Approximate values from a learned model for possibly hypothetical materials (not simulated directly).

We ran ML-r2SCAN+rVV10 shifted to the HSE06 gap on K2Pr4C2Cl9 (P21/m) (remark: 4f levels left out) and found that its predicted optical absorption onset relative to E$_{g}$ is 0.149 eV.
When monoclinic Cd$_{2}$FeF$_{6}$ (P2$_{1}$/c) is calculated with ML-r2SCAN+U shifted to the HSE06 gap, the predicted optical absorption onset relative to E$_{g}$ is 2.301 eV.
We ran ML-r2SCAN shifted to the HSE06 gap on TbAuF6 (P41212) (remark: 4f levels left out) and found that its predicted optical absorption onset relative to E$_{g}$ is 0.090 eV.
We ran ML-r2SCAN+rVV10 shifted to the HSE06 gap on triclinic N$_{34}$H$_{26}$O$_{4}$ (P$\bar{1}$) and found that its predicted optical absorption onset relative to E$_{g}$ is 0.069 eV.